Learned estimates of DFT results (not calculations):

ML-r2SCAN+rVV10 predicts that the Mg(0001)–ML Bi2Se3 interface has a work of separation without relaxation of 2.07 J/m².

ML-r2SCAN+rVV10 gives the Y(0001)–ML phosphorene interface a work of separation without relaxation of 3.87 J/m².

ML-r2SCAN+rVV10 predicts that the Pd(100)–ML antimonene interface has a work of separation without relaxation of 2.37 J/m².

ML-r2SCAN+rVV10 gives the Ta(110)–ML GeSe interface a work of separation without relaxation of 4.73 J/m².

ML-r2SCAN+rVV10 predicts that monolayer PdS2 on NiSi2(111) has a work of separation without relaxation of 1.06 J/m².

ML-r2SCAN+rVV10 predicts that monolayer GaTe on Cu3Au(111) has a work of separation without relaxation of 0.73 J/m².

ML-r2SCAN+rVV10 gives the PtTe2–ML phosphorene interface a work of separation without relaxation of 0.33 J/m².

ML-r2SCAN+rVV10 predicts that the Au(111)–ML antimonene interface has a work of separation without relaxation of 0.95 J/m².

ML-r2SCAN+rVV10 gives the NbC(100)–ML SnS interface a work of separation without relaxation of 0.76 J/m².

ML-r2SCAN+rVV10 predicts that the Pd(110)–ML GaS interface has a work of separation without relaxation of 1.31 J/m².

ML-r2SCAN+rVV10 gives the ZrSiS–ML MoS2 interface a work of separation without relaxation of 0.30 J/m².

ML-r2SCAN+rVV10 predicts that the Pt(100)–ML SnS2 interface has a work of separation without relaxation of 2.75 J/m².

ML-r2SCAN+rVV10 gives monolayer GeS on ZrC(100) a work of separation without relaxation of 1.03 J/m².

ML-r2SCAN+rVV10 predicts that the Fe(110)–ML Sb2Te3 interface has a work of separation without relaxation of 2.26 J/m².

ML-r2SCAN+rVV10 predicts that the 1T-TaSe2–ML PtS2 interface has a work of separation without relaxation of 0.29 J/m².

ML-r2SCAN+rVV10 predicts that monolayer WS2 on VS2 has a work of separation without relaxation of 0.32 J/m².

ML-r2SCAN+rVV10 predicts that the PdBi2–ML MoTe2 interface has a work of separation without relaxation of 0.35 J/m².

ML-r2SCAN+rVV10 predicts that the Mg(0001)–ML PtS2 interface has a work of separation without relaxation of 2.00 J/m².

ML-r2SCAN+rVV10 gives the graphite–ML phosphorene interface a work of separation without relaxation of 0.34 J/m².

ML-r2SCAN+rVV10 predicts that the TaC(100)–ML MoSi2N4 interface has a work of separation without relaxation of 0.48 J/m².

ML-r2SCAN+rVV10 predicts that the TaC(100)–ML antimonene interface has a work of separation without relaxation of 0.86 J/m².

ML-r2SCAN+rVV10 predicts that the Tl(0001)–ML MoSSe (S side down) interface has a work of separation without relaxation of 0.53 J/m².

ML-r2SCAN+rVV10 predicts that the Cr(100)–ML antimonene interface has a work of separation without relaxation of 4.06 J/m².

ML-r2SCAN+rVV10 gives the Sb(01-12)–ML MoS2 interface a work of separation without relaxation of 0.36 J/m².